Machine-learning estimates, not calculations

Within ML-HSE06, substitutional Lu on the Al sublattice paired with P substituting for Al in θ-Al2O3 [C2/m] is found to have a charge-neutral pair binding energy of 0.45 eV.

A complex of Hf substituting for Ga and N replacing a Sb atom in zinc-blende GaSb was studied in ML-predicted HSE06 (remark: shallow levels aren't counted), where its +1/0 transition level relative to the CBM (downward) equals 0.18 eV.

An Y atom occupying a Si site beside W at a Si site in hafnon, HfSiO4 was studied in estimated HSE06 (remark: shallow levels aren't counted), where its transition level above valence band (0/-1) equals 4.48 eV.

Ag on the Ge sublattice paired with H at an interstitial site at nearest-neighbour distance in diamond-cubic Ge [Fd-3m] was studied in estimated HSE06, where its binding energy of the pair in charge state -1 equals 1.24 eV.

Within surrogate HSE06, C in place of one Ga atom next to Si in place of one N atom in wurtzite GaN [P63mc] is found to have a binding energy (positive if they attract) (C_Ga(+1) + Si_N(0) → C_Ga–Si_N(+1)) of 2.2 eV.

Within surrogate HSE, a defect pair of a vanadium interstitial and a cobalt-on-germanium substitution in zincblende Si0.5Ge0.5 [F-43m, #216] (an ordered alloy) is found to have a binding energy E_b (neutral defects, positive means attraction) of 1.38 eV.

Within ML-estimated HSE06, a C_O substitution paired with a vacant In site in bixbyite In2O3 is found to have a binding energy of the complex formed via C_O(+2) + v_In(0) → C_O–v_In(+2) of 6.47 eV.

One K atom in an interstitial position and a single Ni interstitial side by side in rutile GeO2 was studied in ML-HSE06 (remark: shallow levels aren't counted), where its location of ε(+2/+1) above the valence band edge equals 2.63 eV.